compound & method & remark & dielectric constant κ (static) \\
\hline
amorphous In51Zn19Si18Sn12 oxide & ML-DFT (r2SCAN) & a learned potential made the glass & 13.2 \\
a-Ti–Al–Si (79 at.% Ti, 17 at.% Al and 4 at.% Si) & ML-DFT (r2SCAN) & a learned potential made the glass & 16.9 \\
amorphous As17Hf14Te62Se7 & ML-DFT (r2SCAN) & a learned potential made the glass & 25.0 \\
melt-quenched amorphous hafnium aluminum oxynitride (Hf$_{0.86}$Al$_{0.14}$O$_{0.543}$N$_{0.925}$) & ML-DFT (r2SCAN) & a learned potential made the glass & 23.9 \\
melt-quenched amorphous Nb–Te–S (31 at.% Nb, 29 at.% Te and 40 at.% S) & ML-DFT (r2SCAN) & a learned potential made the glass & 20.0 \\
amorphous La50Ta28Al22 oxide & ML-DFT (r2SCAN) & a learned potential made the glass & 19.8 \\
amorphous Hf75Zr16Al9 oxide & ML-DFT (r2SCAN) & a learned potential made the glass & 19.2 \\
melt-quenched amorphous zinc indium tin oxide (Zn$_{0.46}$In$_{0.34}$Sn$_{0.2}$O$_{1.37}$) & ML-DFT (r2SCAN) & a learned potential made the glass & 15.0 \\
melt-quenched amorphous In–Si–Se–S (18 at.% In, 16 at.% Si, 46 at.% Se and 20 at.% S) & ML-DFT (r2SCAN) & a learned potential made the glass & 10.7 \\
amorphous As40Ga40Ba15Al5 oxide & ML-DFT (r2SCAN) & a learned potential made the glass & 9.8 \\
melt-quenched amorphous Sb–H (94 at.% Sb and 6 at.% H, density 2.312 g/cm³) & ML-DFT (r2SCAN) & a learned potential made the glass & 27.5 \\
amorphous Si69Mo19La12 oxide & ML-DFT (r2SCAN) & a learned potential made the glass & 6.80 \\
melt-quenched amorphous Ge–Si–Se–S (23 at.% Ge, 18 at.% Si, 50 at.% Se and 9 at.% S) & ML-DFT (r2SCAN) & a learned potential made the glass & 10.1 \\
amorphous Hf89Ag11 oxide & ML-DFT (r2SCAN) & a learned potential made the glass & 19.5 \\
melt-quenched amorphous SiCNH (atomic ratio Si:C:N:H = 68:13:15:4, density 2.392 g/cm³) & ML-DFT (r2SCAN) & a learned potential made the glass & 15.1 \\
amorphous Sc85Ge15 oxide & ML-DFT (r2SCAN) & a learned potential made the glass & 18.0 \\